Machine-learning estimates, not calculations

Compound, Method, Work of separation [J/m²]
LaCd(111)/Ti3Al(0001), estimated r2SCAN+rVV10, 2.4